Within ML-HSE06 + spin-orbit coupling, InAs/AlAsSb (Sb fraction 0.25), coherently strained to (001)-oriented GaAs (remark: this method failed a lab check) is found to have a hole barrier from the first layer into the second of 0.4 eV. NaSi$_{5}$As$_{2}$ (space group C2/m) was studied in ML-r²SCAN, where its bulk modulus equals 44 GPa. Mn$_{4}$GeSe$_{2}$ (space group C2/m) was studied in ML-HSE06, where its predicted band gap equals 1.2 eV. Within ML-r²SCAN, Hf$_{21}$Te$_{3}$MoAu$_{30}$ (space group P6$_{3}$/mmc) is found to have a phonon-limited resistivity at 300 K of 101 μΩ cm. Within ML-RPBE, the (111) surface plane of Ca$_{2}$Sc$_{2}$O$_{5}$ (space group C2/m) is found to have an adsorption energy of H2O by RPBE of -0.6 eV. MnCuZnGa (space group Pmmm) was studied in ML-r²SCAN, where its plasma frequency equals 5.0 eV. the a-SiO$_{2}$/a-HfO$_{2}$ interface with Ca–Ac oxide interlayer (cation ratio 75:25) was studied in ML-r²SCAN (remark: a learned potential made the glass; this method failed a lab check; the HfO2 is largely crystalline), where its threshold shift equals -0.83 V. Interstitial Cu in KClO4 (space group I41/a) was studied in ML-r2SCAN with HSE06 band edges (remark: further charges may be stable), where its transition level above valence band (+1/0) equals 5.1 eV. Within ML-r2SCAN+rVV10 with HSE06 band edges, I4mm BaSrTi2O6(100) [perovskite (110)] on Fm-3m CaTe(100) is found to have a valence offset (film less substrate) of -2.9 eV. Within ML-r²SCAN, the PtIn$_{2}$–AlGaN$_{2}$ (0001) interface is found to have an interface energy of 1.8 J/m². Within ML-r²SCAN, TlAgMn3Te4 (space group P3) is found to have a predicted band gap of 1.4 eV. Within ML-r2SCAN with HSE06's shift, amorphous As$_{46}$Sb$_{7}$Ge$_{5}$Te$_{42}$ (remark: a learned potential made the glass; this method failed a lab check) is found to have a predicted Tauc gap of 0.7 eV. Within ML-r²SCAN, the (01$\bar{1}$5) surface plane of Si$_{3}$N$_{2}$ (space group R$\bar{3}$m) is found to have a work function of 4.5 eV. Fm$\bar{3}$m NaCl (100) deposited on Fd$\bar{3}$m Si (110) was studied in ML-r2SCAN+rVV10 with HSE06 band edges, where its valence offset (film less substrate) equals -3.4 eV. K<sub>2</sub>O<sub>2</sub>Zn (space group I4<sub>1</sub>/amd, #141) was studied in ML-HSE06, where its electronic permittivity equals 2.8. Within ML-r2SCAN+U, ordered Zn$_{0.1875}$Mg$_{0.8125}$O (space group Pm$\bar{3}$n) is found to have a bulk modulus of 166 GPa.